- glassy boron lutetium silicon oxide (B₀.₄₆Lu₀.₃₇Si₀.₁₇O₁.₅₈₅): ML-r2SCAN+rVV10 (remark: a learned potential made the glass) ρ 5.12 g/cc
- In₃Ta₃Si₂ (space group C2/m): ML-r2SCAN formation energy -0.19 eV atom⁻¹